Estimated by a model fitted to DFT

crystal	method	remark	result
film of Cmcm ZrSi(001) on P6$_3$mc ZnS(10-10)	ML-estimated r2SCAN+rVV10	this method failed a lab check: work of separation	work of interfacial separation 1.21 J/m²
film of Pm-3m Fe$_4$N(100) on Fm-3m TbTe(100)	ML-estimated r2SCAN+rVV10	-	work of interfacial separation 2.14 J/m²
film of P4/mmm TiAl(110) on P6$_3$/mmc Re(0001)	ML-estimated r2SCAN+rVV10	-	work of interfacial separation 4.43 J/m²
film of R-3m AgInO$_2$(01-12) on P4$_2$/mnm SnO$_2$(100)	ML-estimated r2SCAN+rVV10	-	work of interfacial separation 1.22 J/m²
film of Immm V$_3$B$_4$(001) on I4/m Ba$_2$CaWO$_6$(001)	ML-estimated r2SCAN+rVV10	this method failed a lab check: work of separation	work of interfacial separation 3.94 J/m²
film of P6/mmm YGa$_2$(10-11) on Cmcm TaB(001)	ML-estimated r2SCAN+rVV10	-	work of interfacial separation 2.98 J/m²
film of C2/m ZnV$_2$O$_6$(10-1) on Pnma GeS(100)	ML-estimated r2SCAN+rVV10	-	work of interfacial separation 0.5 J/m²
film of Fm-3m Ir$_2$P(110) on Pa-3 PtP$_2$(100)	ML-estimated r2SCAN+rVV10	this method failed a lab check: work of separation	work of interfacial separation 3.14 J/m²
film of I-4 Cu$_2$ZnSnS$_4$(001) on I-42m Cu$_2$CdSnS$_4$(001)	ML-estimated r2SCAN+rVV10	-	work of interfacial separation 0.95 J/m²
Cmc21 Cs2S3(010) on Pm-3m SrTiO3(100)	ML-estimated r2SCAN+rVV10	-	work of interfacial separation 0.63 J/m²
P63mc CdS(11-20) on P42/mnm RuIn3(001)	ML-estimated r2SCAN+rVV10	-	work of interfacial separation 1.4 J/m²
Ca(001) on RuO2(110) (rutile structure)	ML-estimated r2SCAN+rVV10	this method has passed no lab check, and failed one on pairs that react	work of separation (WoS) 3.65 J/m²
film of Imm2 Cu$_2$GeTe$_3$(010) on Fm-3m SnF$_3$(111)	ML-estimated r2SCAN+rVV10	this method failed a lab check: work of separation	work of interfacial separation 0.2 J/m²
film of Fm-3m ThP(100) on R32 Ni$_3$S$_2$(01-12)	ML-estimated r2SCAN+rVV10	-	work of interfacial separation 2.78 J/m²
film of Fm-3m CsF(100) on P2$_1$/c TlAsS$_2$(001)	ML-estimated r2SCAN+rVV10	-	work of interfacial separation 0.3 J/m²
film of P-6m2 NbN(10-10) on P4mm BaTiO$_3$(100)	ML-estimated r2SCAN+rVV10	this method failed a lab check: work of separation	work of interfacial separation 1.83 J/m²
Mo(110) on ZrO$_2$(−111) (baddeleyite structure)	ML-estimated r2SCAN+rVV10	this method failed a lab check: a work of adhesion's change between two substrates	work of separation (WoS) 1.82 J/m²
film of Im-3m Li(110) on P-31m Ta$_2$N(0001)	ML-estimated r2SCAN+rVV10	-	work of interfacial separation 2.92 J/m²
Cu(001) on Zr-ended SrZrO3(101) (orthorhombic perovskite structure)	ML-estimated r2SCAN+rVV10	this method failed a lab check: a work of adhesion's change between two substrates	work of separation (WoS) 1.32 J/m²
film of Pnma ZrGe(010) on P4/mmm TaRu(101)	ML-estimated r2SCAN+rVV10	-	work of interfacial separation 3.54 J/m²
film of P6$_4$22 TaSi$_2$(0001) on P-4m2 AlGaAs$_2$(100) [zincblende (110)]	ML-estimated r2SCAN+rVV10	this method failed a lab check: work of separation	work of interfacial separation 1.7 J/m²
Pnma GdScO3(100) on Fm-3m SnTe(110)	ML-estimated r2SCAN+rVV10	-	work of interfacial separation 0.54 J/m²
P4/mmm FePd(101) on Pnma SrGd2O4(100)	ML-estimated r2SCAN+rVV10	this method failed a lab check: work of separation	work of interfacial separation 1 J/m²
film of Pnnm Pd$_2$B(101) on Fd-3m Mg$_2$GeO$_4$(111)	ML-estimated r2SCAN+rVV10	this method failed a lab check: work of separation	work of interfacial separation 2.14 J/m²